Surrogate-model predictions

Formula  Theory  Separation work [J/m^2]
RbTmO2(0001) [R-3m]/CaGe2O5(10-1) [P-1] junction  ML-r2SCAN+rVV10  0.46
CsF(100) [Fm-3m]/AgIn5Se8(001) [P-42m] junction  ML-r2SCAN+rVV10  0.32